Compound	Functional	E_c(film) - E_c(substrate) [eV]
orthorhombic Ag₂GeS₃(110)/orthorhombic red lead (100) interface	ML-r²SCAN+rVV10 with HSE06 band edges	0.73